Calculated results with some random noise added

According to approximate HSE06 hybrid DFT, Cl on O's site next to Y on Zr's site in monoclinic ZrO2 (P21/c) has a complex binding energy (positive if bound) for neutral defects of 4.62 eV.
According to approximate HSE06 hybrid DFT, the complex formed by Mg at the B position and C at the N position in c-BN has a complex binding energy (positive if bound) for (C_N–Mg_B)^+ formed from C_N^+ + Mg_B^0 of 1.8 eV.
According to approximate HSE06 hybrid DFT, the complex formed by Si at the Ga position and Si at the Ga position in hexagonal GaN has a complex binding energy (positive if bound) for neutral defects of -0.64 eV.
According to approximate HSE06 hybrid DFT, the complex formed by Si at the Zn position and Ga at the Zn position in wurtzite ZnO (P6_3mc, hexagonal) has a complex binding energy (positive if bound) for (Ga_Zn–Si_Zn)^3+ formed from Ga_Zn^+ + Si_Zn^2+ of -1.22 eV.